Estimates, from a fitted model

compound | ML-estimated band gap E_g [eV]
Zn3PtO2(GaO3)2 is 2.73
CaCrBrO2 [I4/mmm] is 2.58
Gd(GaSe2)3 is 2.16
VBi(TeS4)2 is 1.08
Ba2In4SiSe6 is 1.58
BN0.85Br0.15 is 4.86
La3K2O8 is 4.28
Ge0.8Sn0.2S is 1.45
Nd3GaCuSe7 is 1.82
Te2Hg3Cl0.25I0.75Br is 2.19
Cs6Hf2TlBr17 is 3.49
Ba5Ca0.99Sr0.01Se6 is 3.27
InP0.2As0.8S3 is 2.30
Eu5In4Se4S7 is 1.77
SiAl2PbSe6 is 2.29
NiBiCl2O is 2.16
Sm2Cr2IO9 is 2.39
As4.64Sb3.36S8.1 is 1.66
KYGeSe4 [#4] is 2.25
KCdPS4 is 3.32
Cd0.75Zn0.25SnAs2 is 0.37
K2Sb is 0.76
CsTbBaS3 is 3.45
Rb2HgSe2(H2O)2 is 2.33
Ag6As0.05ClP0.95S5 is 2.07
Ba3SrIrO6 is 0.80
K2H2Hg2Cl4Br2O is 3.60
Cs2BaNb2S11 is 2.09
Li0.2Na0.8SbSe2 is 1.27
Fe2InS4Cl is 1.17
Sn0.26Ge0.74Se is 0.99
Zn0.714In0.039Ga0.156S is 3.23